Estimates, from a fitted model

# ML-estimated electrical resistivity [μΩ cm]; ML-estimated CTE [10⁻⁶/K]; ML-estimated shear modulus [GPa]; ML-estimated average atomic volume [Å^3]; ML-estimated Debye temperature [kelvin]
Ce₃Rh₄Pb₁₃ is 78 17 25.9 25 156
SrPd₂B₂ is 42 11 52 15.5 326
Fe₅AlB₂ is 130 11 100 10.1 542
AgEu(FeAs)4 is 210 17 41.1 16.8 258
CaB₂ is 25 9 92 12.7 796
CaCoPO is 110 13 57 14.8 452
Sc0.94Te0.06As is 78 12 54 21 365
BiAs is 110 13 21.1 28 173